Properties predicted by machine learning for known or invented materials (not simulated directly)

ML-hybrid DFT (HSE06) run on RaSeO4 [I41/amd], (100) surface, from the bulk band edges finished: ionisation energy = 8.53 eV
an ML model of the study of adsorption in HSE06 (starting from r²SCAN's structures) run on Zn3Si2S6 [P-4], (100) surface finished: CO adsorption energy (HSE06) = -0.42 eV
ML-r²SCAN+rVV10 run on Si(111) covered by SrIn2P2(10-12) (remark: this method failed a lab check) finished: separation work = 2.03 J/m²
ML-r²SCAN+rVV10 run on C12H18IN [P21] (remark: without LO-TO splitting) finished: top zone-centre optical mode = 3231 cm^-1
ML-hybrid DFT (HSE06) run on Tl2Be(SeO3)2 [R-3m] finished: high-frequency dielectric constant ε∞ = 3.93
ML-r²SCAN and r²SCAN+rVV10 run on SrSn2O3 [Pcca] finished: high-frequency dielectric constant ε∞ = 4.51
ML-DFT (r2SCAN) run on EuBSb2(11-23) [R-3c] finished: workfunction = 4.10 eV
ML-HSE06 on a learned potential's paths run on MgSiP2 [Pna21], Mg migration by the interstitial mechanism, charge: 2, path: the easiest finished: migration energy barrier = 0.36 eV